Learned estimates of DFT results for real and hypothetical materials (not calculations):

1. Al0.9375Ga0.0625As0.75P0.25/In0.125Ga0.875As heterojunction grown on Si0.5Ge0.5(001): ML-HSE06 + SOC (remark: this method failed a lab check) CBM of In0.125Ga0.875As relative to Al0.9375Ga0.0625As0.75P0.25 -0.1 eV
2. Al0.6875Ga0.3125As0.5Sb0.5/In0.625Ga0.375As0.0625P0.9375 heterojunction grown on GaAs(001): ML-HSE06 + SOC (remark: this method failed a lab check) CBM of In0.625Ga0.375As0.0625P0.9375 relative to Al0.6875Ga0.3125As0.5Sb0.5 -0.2 eV
3. Ge/In0.125Al0.1875Ga0.6875As on GaAs(110): ML-HSE06 + SOC (remark: this method failed a lab check) CBM of In0.125Al0.1875Ga0.6875As relative to Ge 0.1 eV
4. InAs0.4375P0.5625/Al0.75Ga0.25As0.375Sb0.625 on InP(001): ML-HSE06 + SOC (remark: this method failed a lab check) CBM of Al0.75Ga0.25As0.375Sb0.625 relative to InAs0.4375P0.5625 0.9 eV
5. Al0.4375Ga0.5625As/In0.375Al0.5625Ga0.0625P heterojunction grown on GaAs(001): ML-HSE06 + SOC (remark: this method failed a lab check) CBM of In0.375Al0.5625Ga0.0625P relative to Al0.4375Ga0.5625As -0.3 eV
6. In0.0625Al0.9375N/Cd0.25Zn0.75O on GaN(0001): ML-HSE06 + SOC (remark: this method failed a lab check) CBM of Cd0.25Zn0.75O relative to In0.0625Al0.9375N -1.6 eV
7. In0.3125Ga0.6875Sb/Al0.1875Ga0.8125As0.75Sb0.25 heterojunction grown on In0.5625Ga0.4375Sb(001): ML-HSE06 + SOC (remark: this method failed a lab check) CBM of Al0.1875Ga0.8125As0.75Sb0.25 relative to In0.3125Ga0.6875Sb -0.4 eV
8. In0.25Ga0.75As0.75Sb0.25/Hg0.375Zn0.625Se heterojunction grown on GaAs0.9375Sb0.0625(001): ML-HSE06 + SOC (remark: this method failed a lab check) CBM of Hg0.375Zn0.625Se relative to In0.25Ga0.75As0.75Sb0.25 -0.4 eV